Surrogate-model predictions

[estimated r2SCAN+rVV10] Nb3Si2(110)/titanium diselenide (0001) interface: work of separation = 1.75 J/m²
[estimated r2SCAN+rVV10] palladium silicide (10-10)/LaAsTe(100) interface (remark: this method failed a lab check: work of separation): work of separation = 1.29 J/m²
[estimated r2SCAN+rVV10] PtIn2(110)/cubic hafnium oxide (110) interface (remark: this method failed a lab check: work of separation): work of separation = 0.93 J/m²
[estimated r2SCAN+rVV10] MgTe2O5(001)/cesium bromide (110) interface: work of separation = 0.29 J/m²
[estimated r2SCAN+rVV10] R-3m Ti8C5(0001) on Pm-3m NdB6(111): work of separation = 3.95 J/m²
[estimated r2SCAN+rVV10] YZn(100)/germanium(111) interface (remark: this method failed a lab check: work of separation): work of separation = 2.83 J/m²
[estimated r2SCAN+rVV10] rubidium chloride (110)/germanium selenide (100) interface: work of separation = 0.23 J/m²
[estimated r2SCAN+rVV10] neodymium antimonide (100)/Ta3B2(110) interface: work of separation = 2.47 J/m²
[estimated r2SCAN+rVV10] PtCoO2(0001)/thorium mononitride (100) interface: work of separation = 5.2 J/m²
[estimated r2SCAN+rVV10] TiRe(111)/ThRh3(111) interface: work of separation = 4.32 J/m²
[estimated r2SCAN+rVV10] Cu6Sn5(001)/dicobalt silicide (100) interface: work of separation = 3.38 J/m²
[estimated r2SCAN+rVV10] nickel(111)/trimolybdenum silicide (111) interface: work of separation = 4.31 J/m²
[estimated r2SCAN+rVV10] Fd-3m HfW2(100) on P-6m2 NbN(10-10): work of separation = 3.5 J/m²
[estimated r2SCAN+rVV10] neodymium(0001)/hafnium monosilicide (110) interface: work of separation = 2.42 J/m²
[estimated r2SCAN+rVV10] PrPt2(100)/Pd7Se4(010) interface: work of separation = 3.01 J/m²
[estimated r2SCAN+rVV10] hafnium monosilicide (210)/Pt2B(0001) interface: work of separation = 3.66 J/m²
[estimated r2SCAN+rVV10] MgPd(100)/beryllium oxide (10-10) interface (remark: this method failed a lab check: work of separation): work of separation = 0.93 J/m²
[estimated r2SCAN+rVV10] Fm-3m Co2MnGa(100) on P4/mbm Hf3Si2(111): work of separation = 4.27 J/m²
[estimated r2SCAN+rVV10] hexagonal molybdenum ditelluride (0001)/sodium sulfide (111) interface: work of separation = 0.26 J/m²
[estimated r2SCAN+rVV10] SRO(010)/barium telluride (100) interface (remark: this method failed a lab check: work of separation): work of separation = 0.99 J/m²
[estimated r2SCAN+rVV10] Fm-3m LuS(100) on Im-3m Li(100): work of separation = 0.92 J/m²
[estimated r2SCAN+rVV10] copper germanium telluride (101)/trinickel phosphide (110) interface: work of separation = 1.59 J/m²
[estimated r2SCAN+rVV10] nickel(111)/trimolybdenum silicide (110) interface: work of separation = 4.25 J/m²
[estimated r2SCAN+rVV10] Pm-3m ZrRu(100) on F-43m BN(110) (remark: this method failed a lab check: work of separation): work of separation = 2.66 J/m²
[estimated r2SCAN+rVV10] interface between lanthanum(111) and lanthanum oxychloride (001) (matlockite type) (remark: this method failed a lab check: a work of adhesion's change between two substrates): work of separation = 0.63 J/m²
[estimated r2SCAN+rVV10] dimolybdenum nitride (001)/cadmium silicon arsenide (101) interface (remark: this method failed a lab check: work of separation): work of separation = 1.49 J/m²
[estimated r2SCAN+rVV10] tetragonal molybdenum dioxide (100)/platinum(110) interface: work of separation = 1.73 J/m²
[estimated r2SCAN+rVV10] NdCd(110)/LaPt2(110) interface: work of separation = 2.8 J/m²
[estimated r2SCAN+rVV10] copper(100)/lanthanum niobate (110) interface (remark: this method failed a lab check: work of separation): work of separation = 0.88 J/m²
[estimated r2SCAN+rVV10] I4/mmm MoSi2(110) on I4/mcm W2B(001): work of separation = 5.22 J/m²
[estimated r2SCAN+rVV10] TbZn(110)/silver orthosilicate (111) interface (remark: this method failed a lab check: work of separation): work of separation = 3.25 J/m²
[estimated r2SCAN+rVV10] dihafnium sulfide (0001)/thallium fluoride (100) interface (remark: this method failed a lab check: work of separation): work of separation = 0.88 J/m²